Learned estimates of DFT results for materials that may not exist (not calculations):

- interface between rhodium(001) and tantalum pentoxide (100) (B-type pentoxide structure): ML-r2SCAN+rVV10 (remark: this method failed a lab check) θ_c 121 °
- interface between ruthenium aluminide (110) and palladium silicide (10−11) (Fe2P structure): ML-r2SCAN+rVV10 (remark: this method failed a lab check) θ_c 80 °
- interface between sodium(110) and calcium oxide (001) (rock salt structure): ML-r2SCAN+rVV10 (remark: this method failed a lab check) θ_c 76 °
- Zn(0001) on C(110) (diamond structure): ML-r2SCAN+rVV10 (remark: this method failed a lab check) θ_c 1 °
- interface between yttrium(0001) and Ti-terminated lead titanate (100) (tetragonal perovskite structure): ML-r2SCAN+rVV10 (remark: this method failed a lab check) θ_c 5 °
- interface between nickel(001) and Mg-terminated potassium magnesium fluoride (001) (cubic perovskite structure): ML-r2SCAN+rVV10 (remark: this method failed a lab check) θ_c 142 °
- interface between tungsten(110) and antimony trioxide (100) (valentinite structure): ML-r2SCAN+rVV10 (remark: this method failed a lab check) θ_c 139 °
- interface between osmium(0001) and magnesium tungstate (010) (wolframite structure): ML-r2SCAN+rVV10 (remark: this method failed a lab check) θ_c 137 °